These calculated values have been blurred a little, so none is exact.

Based on approximate r2SCAN, the free energy of grain boundary segregation for Tc in Ag at 550 K is estimated at 0.0 eV.
Using approximate PBE0, we find that the binding energy Eb (S_{O}⁶⁺ + F_{i}⁻ -> (S_{O}–F_{i})⁵⁺, > 0 is attractive) for S_{O}–F_{i} in monoclinic HfO2 (P21/c) (remark: S_O–F_i(+5) can rearrange into a lower defect; the host may rearrange around S_O–F_i(+5); S_O–F_i(+5) may not be converged; S_O–F_i can rearrange into a lower defect; the host may rearrange around S_O(+6); S_O(+6) may not be converged; F_i can rearrange into a lower defect) is 3.2 eV.
Within approximate r2SCAN, the interfacial segregation energy (Ge bulk reference) for Zn substituting for Ge or Si at the Ge/Si(110) heterointerface (1.59×10¹⁴ cm⁻²) comes to 0.16 eV.
For the YZn12/GaN (10-10) interface (remark: this method failed its lab check), the hole injection barrier at the approximate r²SCAN with HSE06 band edges level of theory is 2.17 eV.
Our approximate HSE06 estimate of the binding energy Eb (neutral pair from neutral constituents, > 0 is attractive) for S_{As}–Va_{In} in CuAu-I ordered InGaAs2 (P-4m2, atomically ordered alloy) (remark: v_In can rearrange into a lower defect) is about 1.53 eV.
Property: shift in band alignment of In0.5Al0.5As with respect to In0.5Ga0.5As; system: P in place of As at the interface of In0.5Al0.5As on In0.5Ga0.5As(001) (1.44×10¹⁴ per cm²); approximate HSE06 value: about 0.0 eV.
With exchange and correlation described by approximate HSE06, the binding energy Eb (C_{Si}⁻ + O_{N}⁻ -> (C_{Si}–O_{N})²⁻, > 0 is attractive) for C_{Si}–O_{N} in β-Si3N4 (P63/m) (remark: the host may rearrange around O_N(-1)) is 2.26 eV.
Going by approximate r2SCAN, the E_rel (lowest found at r = 5.15 Å, q = -2, zero at the nearest pair) for N_{O}–Sr_{La} in hexagonal La2O3 (P-3m1) should be about -0.30 eV.
Result for N_{i}–N_{i} in monoclinic HfO2 (P21/c) (remark: N_i can rearrange into a lower defect), approximate PBE0 level, binding energy Eb (N_{i}⁺ + N_{i}⁺ -> (N_{i}–N_{i})²⁺, > 0 is attractive): 1.8 eV.
For a system consisting of C_{N}–Ge_{Si} in β-Si3N4 (P63/m) (remark: some electrons of C_N–Ge_Si(-3) may be the host's own), the approximate PBE0 binding energy Eb (C_{N}⁻ + Ge_{Si}²⁻ -> (C_{N}–Ge_{Si})³⁻, > 0 is attractive) is -1.0 eV.
In this work, the binding energy Eb (neutral pair from neutral constituents, > 0 is attractive) for Ag_{Zn}–Na_{Zn} in zinc-blende ZnS (F-43m) at the approximate HSE06 level is about 1.20 eV.
The value we adopt for the approximate HSE06 transition level ε(−/3−) measured down from the CBM of Ca on Hf's site next to interstitial H in monoclinic HfO2 (P21/c) is 0.8 eV.
The binding energy Eb (neutral pair from neutral constituents, > 0 is attractive) for F_{O}–Va_{Ti} in anatase TiO2 (remark: the host may rearrange around F_O–v_Ti(0); the host may rearrange around v_Ti(0)), according to approximate HSE06, is 2.13 eV.
Method: approximate HSE06; property: migration barrier Em in the [0 1 0] direction; structure: Zn migration by the vacancy mechanism in Al2O3 (C2/m, θ-phase, on Al's site, paired with a vacancy of Al, charge -4) (remark: The guest and the vacancy have formal charges of one sign, so they may repel, and be kept together only by the definition); value: about 2.0 eV.
Question: For the H interstitial at the interface between Ge and the Si(110) substrate (1.59×10¹⁴ cm⁻²), what is the interfacial segregation energy (Ge bulk reference) in approximate r2SCAN? Answer: 0.00 eV.
The segregation energy relative to the bulk that approximate r²SCAN (VASP, relaxed) assigns to Se for Si in the film (site 15, with 7 Ti and 1 Si as neighbours) at a contact of amorphous Ti0.50Si0.50 on Si, wide sample 6 is about -2.01 eV.
Note on migration of the Cr_{W}–Va_{W} pair in bcc W (Im-3m) (remark: The final single points moved r2SCAN's barrier by +0.25 eV, so it depends on the k-points, or on which electronic state a run finds): three-dimensional migration energy with approximate r2SCAN is 1.73 eV.
